Estimated by a model fitted to DFT

{"formula": "P63/mcm Ta5N6(0001) on P63/mmc Hf3Al3C5(0001)", "xc": "estimated r2SCAN+rVV10", "ideal work of separation [J m-2]": 2.6}
{"formula": "Mg2Si(111) (Fm-3m)/SrIn2O4(100) (Pnma) junction", "xc": "estimated r2SCAN+rVV10", "ideal work of separation [J m-2]": 2}
{"formula": "CoSn2(100) (I4/mcm)/ScRh3(111) (Pm-3m) junction", "xc": "estimated r2SCAN+rVV10", "ideal work of separation [J m-2]": 2.7}
{"formula": "Ta(100) (Im-3m)/SnO2(100) (P4_2/mnm) junction", "xc": "estimated r2SCAN+rVV10", "remark": "this method failed a lab check: work of separation", "ideal work of separation [J m-2]": 4.1}
{"formula": "Pm-3m LuPd(110) on P6/mmm ZrB2(10-11)", "xc": "estimated r2SCAN+rVV10", "ideal work of separation [J m-2]": 2.8}
{"formula": "Pt(100) (Fm-3m)/Y2C3(100) (I-43d) junction", "xc": "estimated r2SCAN+rVV10", "ideal work of separation [J m-2]": 3.9}
{"formula": "SrMg(100) (Pm-3m)/HfGe2(010) (Cmcm) junction", "xc": "estimated r2SCAN+rVV10", "ideal work of separation [J m-2]": 2}
{"formula": "P-6m2 MoC(11-20) on Cmce Ga(100)", "xc": "estimated r2SCAN+rVV10", "ideal work of separation [J m-2]": 2.8}
{"formula": "Fm-3m Al(100) on P42/mnm TiO2(101)", "xc": "estimated r2SCAN+rVV10", "remark": "this method failed a lab check: work of separation", "ideal work of separation [J m-2]": 1.5}
{"formula": "Ga2O3(100) (C2/m)/ScAuSn(110) (F-43m) junction", "xc": "estimated r2SCAN+rVV10", "ideal work of separation [J m-2]": 0.9}
{"formula": "Fm-3m Yb(110) on P63/mmc MoTe2(0001)", "xc": "estimated r2SCAN+rVV10", "remark": "this method failed a lab check: work of separation", "ideal work of separation [J m-2]": 1}
{"formula": "LaCu2(10-11) (P6/mmm)/WB(112) (I4_1/amd) junction", "xc": "estimated r2SCAN+rVV10", "ideal work of separation [J m-2]": 3}